crystalline Cu3Al on an Al2O3 substrate, with 7 interfacial O atoms per nm²
functional: ML-DFT-r2SCAN
remark: a learned potential made the glass; this method failed a lab check
effective work function: 5.03 eV